# Surrogate-model predictions for materials that may not exist

With ML-DFT-r2SCAN, we obtain for Tl solute in Ni at 450 K a free energy of grain boundary segregation of -1.0 eV.
Calculations on amorphous As–Sb–Se (13 at.% As, 9 at.% Sb and 78 at.% Se) with ML-r2SCAN+D3 (remark: a learned potential made the glass) yield an energy of formation (E_form) of 0.0 eV atom⁻¹.
With ML-DFT-r2SCAN, we obtain for Y₉C₃O₂NF₆ (P1, triclinic) a plasma energy ħω_p of 2.8 eV.
Calculations on the Ca₂Al₂O₅(010)/ZnO(11-20) interface with ML-r2SCAN+rVV10 (remark: this method failed a lab check) yield a work of separation of 2.0 J m-2.
With ML-DFT-HSE06, we obtain for amorphous Ge36As15Sb13Se36 (remark: a learned potential made the glass) a predicted gap without tail states of 1.6 eV.
Calculations on bilayer TaNiTe₅ with ML-r2SCAN+rVV10 (remark: this method failed a lab check) yield a work of separation of 0.35 J m-2.
Calculations on amorphous Fe90B7Ni3 with ML-DFT-r2SCAN (remark: a learned potential made the glass) yield a volumetric mass density of 7.6 g/cm^3.
Calculations on a (111)-oriented surface of rubidium tetrachloropalladate(II) (Rb₂PdCl₄) (P4/ncc, tetragonal) (from the bulk band edges) with ML-DFT-HSE06 yield an ionisation energy of 7.2 eV.
With ML-DFT-r2SCAN, we obtain for a (11-1)-oriented surface of zinc(II) sulfate (ZnSO₄) (P2₁/c, monoclinic) an ionisation energy of 8.2 eV.
With ML-r2SCAN+rVV10 with HSE06 band edges, we obtain for YNbO₄(22-1) with a TiB₂(0001) overlayer (remark: this method failed a lab check) an n-type Schottky barrier of 0.8 eV.
Calculations on the lithium aluminum iridium oxide Li₂₁Al₇Ir₃O₄ (Fm-3m, cubic) with ML-DFT-r2SCAN yield a K0 of 63 GPa.
Calculations on Al vacancy in InAl2P3 (Cc) with ML-DD-RSH-CAM (remark: further charges may be stable) yield a transition level ε(+1/0) measured from the VBM of 1.3 eV.
With ML-r2SCAN+rVV10, we obtain for ordered Hf₂.₅Zr₀.₅TiNb₅(10-12) surface (P-62m, hexagonal) a surface energy σ of 2.3 J m-2.
With ML-r2SCAN with HSE06 band edges, we obtain for V₂H deposited on 4H-SiC(0001) (remark: this method failed a lab check) an n-type Schottky barrier of 0.8 eV.
Calculations on intermetallic Ba₄Cu₃Bi₅Pt₆ (R-3m, rhombohedral) with ML-DFT-r2SCAN yield a resistivity ρ at 300 K of 67 uOhm cm.
With ML-r2SCAN+rVV10, we obtain for bilayer LuTe3 (remark: this method failed a lab check) a work of separation of 0.39 J m-2.
With ML-r2SCAN+rVV10, we obtain for SrSn₇Ge₃Se₆ (P-4, tetragonal) (remark: without LO-TO splitting) a top zone-centre optical mode of 231 1/cm.
Calculations on bilayer Nb2AgS4 with ML-r2SCAN+rVV10 (remark: this method failed a lab check) yield a work of separation of 0.41 J m-2.
With ML-DFT-r2SCAN, we obtain for intermetallic ZrNiIr(031) surface (Imma, orthorhombic) a work function of 4.1 eV.
Calculations on Mg3Fe2Si5Ag10Se20 (P-1) with ML-DFT-HSE06 yield an optical permittivity ε_opt of 6.3.
Calculations on SrSnCuTeSe₂ (Cmcm, orthorhombic) with ML-r2SCAN+rVV10 yield a formation energy from the elements of -0.9 eV atom⁻¹.
With ML-r2SCAN, quasi-harmonic to first order, we obtain for Si₃O (R32, rhombohedral) a direction-averaged linear expansion coefficient αL(300 K) computed with the r2SCAN functional of 4 ppm/°C.
With ML-r2SCAN+rVV10 with HSE06 band edges, we obtain for Fm-3m Co2MnSi(110) on C2/c Li3TaO4(001) (remark: this method failed a lab check) an n-type Schottky barrier of 2.3 eV.
With ML-r2SCAN+rVV10, we obtain for Mg₂PoS(11-23) surface (R-3m, rhombohedral) a surface energy σ of 0.4 J m-2.